Estimates, from a fitted model

Columns: ML-estimated band gap [eV]; ML-estimated bulk modulus B [gigapascals]; ML-estimated Debye θ [K]
TiSO | 1.18 90 435
Te0.95P0.05O2 | 3.51 50 243
Cu1.75Ag0.25ZnSnSe4 | 1.00 59 241
FeSb₂Se₄Br | 0.89 27 168
AgErS₂ | 2.50 65 223
LaZn₆ClO₇ | 3.33 110 358
K2MgSe8Sn3 | 1.89 19 163
AgGa0.4Dy0.6Se2 | 1.66 54 195
Be₀.₂₃Ca₀.₇₇O | 6.49 120 638
Sb₂Te₁.₂Se₁.₈ | 0.38 41 181
CoTmS3 | 0.70 80 322
Y₀.₉₅Sc₀.₀₅N | 1.72 170 597
Nb₁.₆Ta₀.₄S₃O₁₄ | 3.50 29 347
CaV3CdFe3O14 | 1.71 110 460
Ag₆PSe₅Cl (F4̄3m) | 1.58 43 146
K2Zn0.9Hg0.1S2 | 3.53 27 233
Na₀.₀₁Li₀.₉₉In₃Br₂O₄ | 3.45 64 268
Cu₀.₂₂Cs₀.₇₈BiSO | 1.22 27 161
InZn₂SbS₅ (Cmc2₁) | 2.34 41 252
Cs₂AgBiBr₀.₉₃I₅.₀₇ | 1.98 19 119
CaIn₂Ge₄Ir₄ | 0.26 150 284
Cd2Os0.4Te1.6O7 | 2.64 90 312
Ge₂Os | 0.38 190 383
Zn0.08Co0.92O | 2.99 180 494
In0.9Ga0.1As0.45Sb0.55 | 0.21 55 224
Ba₄NaIn₂B₈Cl₃O₁₈ | 4.68 63 359
Cd₀.₉₇Mg₀.₀₃Se | 1.85 52 182
SrMgCdN2 | 1.69 90 407
Li₀.₅₆Na₀.₄₄AsSe₂ | 1.50 24 201
AgBa₂GaS₄ | 2.71 47 238
Li2.91Na0.09P | 2.08 33 605
CeTl₂PAsS₇ | 2.09 27 189